Rough figures, taken from calculations and perturbed at random.

Next is F migration by the interstitial mechanism in BN (F-43m, zinc-blende, charge -1) (remark: r2SCAN's barrier changed by -0.42 eV from the smaller supercell to the larger, so it may not be converged in the cell's size), where approximate r2SCAN puts the migration barrier for 3D percolation at 1.47 eV.
What does approximate PBE0 give for the (3+/2+) triple donor level above the valence band of Si on N's site next to Ti on Si's site in β-Si3N4 (P63/m)? 2.20 eV.
Method: approximate r2SCAN; property: site energy when replacing aluminum in the interior of In₀.₅Al₀.₅As, with the main interface site taken as zero; structure: substitutional Mg on the Al or In site at the In₀.₅Al₀.₅As/InP(001) heterointerface (sheet concentration of 1.43×10¹⁴ atoms/cm²); value: about 0.00 eV.
Result for a Zn dopant on an In site adjacent to a F dopant on an O site in bixbyite diindium trioxide, approximate r2SCAN level, E(d = 3.83 Å) − E(nearest pair) for q = 0 (lowest found): about 0.3 eV.
Our approximate r²SCAN+rVV10 with HSE06 band edges estimate of the electron barrier from the substrate into the film for P-4m2 AlInP2(112) [zincblende (110)] on Pm-3m KHgF3(110) is 1.23 eV.
At the approximate r²SCAN with HSE06 band edges level, the n-SBH for WSi2 on AlN(10-10) (remark: this method failed its lab check) is about 2.45 eV.
The approximate dielectric-dependent hybrid+SOC hole barrier from the first layer into the second layer for KTaO₃/LaAl₀.₅Ga₀.₅O₃, coherently strained to (001)-oriented SrTiO₃ is -0.12 eV.
For I-42d MgSiAs2(101) on F-43m ZnSe(110), approximate r²SCAN+rVV10 gives the separation work as about 0.9 J/m^2.
In approximate r2SCAN, the highest transition-state energy among solute hops associated with vacancy-assisted diffusion of substitutional W on Cu sites in fcc copper is about 0.99 eV.
What does approximate r2SCAN give for the E(d = 4.35 Å) − E(nearest pair) for q = +2 (lowest found) of a F dopant on a C site adjacent to a B dopant on a C site in 4H-carborundum? 0.54 eV.
This section concerns Si_Al, Si_Ga or Si_In at the In₀.₅Al₀.₅P/In₀.₅Ga₀.₅P(001) interface (sheet concentration of 1.55×10¹⁴ atoms/cm²), whose energy of segregation to the interface from within In₀.₅Al₀.₅P in approximate r2SCAN is -0.1 eV.
Method: approximate r2SCAN; property: relative energy (Ge site in the 2nd Ge atomic layer vs. main interface site); structure: Tl in place of Ge at the interface of GaAs on Ge(001) (1.55×10¹⁴ per cm²); value: 0.58 eV.
As for an O vacancy adjacent to a F dopant on an O site in disilicon dinitride oxide (Cmc2₁, #36), the metastable (2+/+) double donor level above the valence band with approximate HSE06 comes out at 0.8 eV.
Applied to F at an interstitial site adjacent to a P dopant on a Ge site in zinc blende SiGe (chemically ordered alloy) (remark: F_i can rearrange into a lower defect), approximate HSE06 gives the complex binding energy (> 0 is attractive) for P(Ge)• + Fᵢ′ -> (P(Ge)–Fᵢ)× as 0.9 eV.
Going by approximate r²SCAN with HSE06 band edges, the n-SBH for Zn on AlAs (110) (remark: this method failed a lab check: a barrier's change between two contacts on one III–V crystal; this method failed a lab check: a barrier's change between two nitrides or other such compounds on Si or Ge) should be about 0.74 eV.
With exchange and correlation described by approximate HSE06+SOC, the hole barrier from the first layer into the second layer for AlAsP (P fraction 0.125)/InAlP (In fraction 0.4375), coherently strained to (001)-oriented GaAs is 0.19 eV.
Note on a film of crystalline Nb₃MoN₄ on a-ZrO₂, with 4.5 interfacial O atoms per nm² (remark: a learned potential made the glass): unrelaxed work of separation with approximate r2SCAN is 3.89 J/m^2.
Here the migration barrier for 3D percolation for In hopping between interstitial positions in bixbyite scandium sesquioxide (+3 charge state) is given by approximate HSE06 as 2.2 eV.
